Compound  Space group  Case  Method  Remark  Result
interface between Tl3Ru and HfSiO4  -  -  ML-r2SCAN  a learned potential made the glass  work of separation with slabs frozen at the interface geometry 0.26 J m-2
GeSi7  P-43m  P on Ge's site, in the growth that favours it most  ML-r2SCAN with HSE06 band edges  further charges may be stable  formation energy with the Fermi level at midgap 0.21 eV
a-(SiO2)0.691(GeO2)0.278(Bi2O3)0.031  -  -  ML-r2SCAN  a learned potential made the glass  DC dielectric constant 4.73
BeO  P63mc  V on Be's site  ML-HSE06  further charges may be stable  (+/0) CTL above the VBM 5.27 eV
iron hafnium oxide (Fe3Hf2O8)  Pnnm  -  ML-r2SCAN+U  -  estimated band gap 1.10 eV
Tl4LuB3O8  P41  -  ML-r2SCAN  -  mh* 3.7 m0
zirconium nickel bismuth oxide (Zr4NiBi2O5)  P-3m1  -  ML-r2SCAN  -  plasma energy ħω_p 3.65 eV
Sn(100) on LiYF4(112) (scheelite structure)  -  -  ML-r2SCAN+rVV10  this method failed a lab check  separation work 0.29 J m-2
Ni(001) on ZnTiO3(0001) (ilmenite structure)  -  -  ML-r2SCAN+rVV10 with HSE06 band edges  -  electron injection barrier 1.80 eV
a-(Ga2O3)0.57(La2O3)0.23(Y2O3)0.2  -  -  an ML model of a learned potential  -  specific mass 4.95 g/cm^3
WLiSbO6 (110)  Pbcn  from the bulk band edges  ML-r2SCAN  -  VBM depth below vacuum 8.56 eV
thallium palladium fluoride (TlPdF4)  C2/c  (30-1) face, from the bulk band edges  ML-HSE06  -  VBM depth below vacuum 7.70 eV
a-Si17Te25Se23S35 (at.%)  -  -  ML-r2SCAN+D3  a learned potential made the glass  energy of formation per atom -0.26 eV atom⁻¹
Ni3Ge (100) (Pm-3m) deposited on InP (110) (F-43m)  -  -  ML-r2SCAN+rVV10 with HSE06 band edges  this method failed a lab check  electron injection barrier 0.30 eV
amorphous As51In6Se43  -  -  ML-r2SCAN+rVV10  a learned potential made the glass  Young's modulus (Y) 20.2 GPa
zinc disulfide  Pnnm  neutral vacancy on the S sublattice (V_S), sulfur-rich environment  ML-r2SCAN  -  ΔEf 0.62 eV